Machine-learning estimates, not calculations

1. I-42m Cu2HgGeS4(110) on P21/c As2Se3(010): ML-estimated r2SCAN+rVV10 separation work 0.38 J m-2
2. TeO2 (110)/NaHoS2 (0001) junction: ML-estimated r2SCAN+rVV10 separation work 0.93 J m-2
3. BeO (11-20)/Ca4P2O (001) junction: ML-estimated r2SCAN+rVV10 separation work 0.69 J m-2
4. In (101)/CuInS2 (101) junction: ML-estimated r2SCAN+rVV10 (remark: this method failed a lab check: work of separation) separation work 0.83 J m-2
5. ε-GaSe (0001)/RbBr (110) junction: ML-estimated r2SCAN+rVV10 separation work 0.18 J m-2
6. Pt (001) coating on Ti2N (110) (anti-rutile structure): ML-estimated r2SCAN+rVV10 (remark: this method has passed no lab check, and failed one on pairs that react) ideal work of separation (W_sep) 5.18 J m-2
7. Pm-3m Ti3AlN(110) on R-3m CuCrO2(11-20): ML-estimated r2SCAN+rVV10 (remark: this method failed a lab check: work of separation) separation work 3.43 J m-2
8. PtSi (101)/LaCuO2 (01-12) junction: ML-estimated r2SCAN+rVV10 (remark: this method failed a lab check: work of separation) separation work 1.21 J m-2
9. Ta2GaC (0001)/YAg (111) junction: ML-estimated r2SCAN+rVV10 separation work 3.42 J m-2
10. InBi (001)/TaTe4 (100) junction: ML-estimated r2SCAN+rVV10 separation work 0.39 J m-2
11. CuZn(110) on Nb-ended NbB2(0001) (aluminium diboride structure): ML-estimated r2SCAN+rVV10 (remark: this method has passed no lab check, and failed one on pairs that react) ideal work of separation (W_sep) 3.97 J m-2
12. CaAg (010)/K2S3 (110) junction: ML-estimated r2SCAN+rVV10 (remark: this method failed a lab check: work of separation) separation work 1.07 J m-2
13. Fm-3m InTe(111) on Pnma GeSe(100): ML-estimated r2SCAN+rVV10 (remark: this method failed a lab check: work of separation) separation work 0.44 J m-2
14. IrO2 (110)/LaMg3 (110) junction: ML-estimated r2SCAN+rVV10 separation work 4.58 J m-2
15. ThGe (100)/BaMgF4 (010) junction: ML-estimated r2SCAN+rVV10 (remark: this method failed a lab check: work of separation) separation work 0.79 J m-2
16. P63/mmc Ru(10-10) on Cmce Ga(001): ML-estimated r2SCAN+rVV10 separation work 3.73 J m-2
17. LaGa2 (0001)/In (001) junction: ML-estimated r2SCAN+rVV10 separation work 2 J m-2
18. Pmmn Cu3Al(001) on P63mc GaN(11-20): ML-estimated r2SCAN+rVV10 (remark: this method failed a lab check: work of separation) separation work 1.7 J m-2
19. Pd (111) coating on YF3 (001) (β-YF3 structure): ML-estimated r2SCAN+rVV10 (remark: this method failed a lab check: a work of adhesion's change between two substrates) ideal work of separation (W_sep) 0.72 J m-2
20. YbSi2 (11-21)/Nb2B3 (010) junction: ML-estimated r2SCAN+rVV10 separation work 3.41 J m-2
21. Pt2Si (100)/Si3Ge (110) [diamond structure (100)] junction: ML-estimated r2SCAN+rVV10 (remark: this method failed a lab check: work of separation) separation work 2.59 J m-2
22. AlN (11-20)/TlCl (110) junction: ML-estimated r2SCAN+rVV10 separation work 0.64 J m-2
23. Ta (100)/GeS2 (001) junction: ML-estimated r2SCAN+rVV10 (remark: this method failed a lab check: work of separation) separation work 3.84 J m-2
24. La2BiO2 (101)/Pb (100) junction: ML-estimated r2SCAN+rVV10 separation work 0.85 J m-2
25. Fm-3m HoTe(100) on P63/mcm Zr5Al3C(10-10): ML-estimated r2SCAN+rVV10 separation work 1.57 J m-2
26. ZnGeP2 (110)/RbHoO2 (10-14) junction: ML-estimated r2SCAN+rVV10 separation work 0.64 J m-2
27. BiAlO3 (11-20)/YNiSb (110) junction: ML-estimated r2SCAN+rVV10 separation work 2.21 J m-2
28. MoSi2 (001)/Cu2GeTe3 (010) junction: ML-estimated r2SCAN+rVV10 separation work 1.14 J m-2
29. Au (100)/HfTe3 (001) junction: ML-estimated r2SCAN+rVV10 separation work 1.2 J m-2
30. Ni5Ge3 (100)/TiW (100) [bcc (100)] junction: ML-estimated r2SCAN+rVV10 separation work 4.98 J m-2
31. Cu3Au (111) coating on Mo2N (100) (anti-anatase structure): ML-estimated r2SCAN+rVV10 (remark: this method has passed no lab check, and failed one on pairs that react) ideal work of separation (W_sep) 2.94 J m-2
32. Cr5B3 (101)/Cs2TeBr6 (100) junction: ML-estimated r2SCAN+rVV10 (remark: this method failed a lab check: work of separation) separation work 0.58 J m-2